Learned estimates of DFT results

Ba2CaSnS4 [P2/m] by ML-r2SCAN+rVV10 → C$_{66}$ 29.5 GPa
ordered Mg$_{2}$Ge$_{0.5}$Si$_{0.5}$ [P4/mmm, No. 123] by ML-DFT (r2SCAN) → C$_{66}$ 47.7 GPa
BaSc2Mn4Fe2B2P4 [I4mm] by ML-DFT (r2SCAN) → C$_{66}$ 87.9 GPa
Ir4 Rh1 Zr8 [I4/mmm, No. 139] by ML-DFT (r2SCAN) → C$_{66}$ 45.3 GPa